Task: estimate the ML-r2SCAN result for Ag6SiF12 [R-3].
Answer: specific heat capacity at constant volume cV (T = 298 K) 0.46 J/g·K

Task: estimate the ML-r2SCAN result for Sr2B2S5 [Pbca].
Answer: specific heat capacity at constant volume cV (T = 298 K) 0.52 J/g·K

Q: What does ML-r2SCAN+rVV10 give for SrLa5BiSe7 [P1]?
A: The specific heat capacity at constant volume cV (T = 298 K) is 0.22 J/g·K.

Task: estimate the ML-r2SCAN result for CsGdCrWO8 [P4/mbm].
Answer: specific heat capacity at constant volume cV (T = 298 K) 0.35 J/g·K